Si0.875Ge0.125/Si0.40625Ge0.59375 on Ge(110); ML-HSE06 + SOC (remark: this method failed a lab check); VBO (first layer − the second layer): -0.2 eV
ordered YAs1.5P0.5 (C2); ML-r²SCAN+rVV10; bulk modulus B: 77 GPa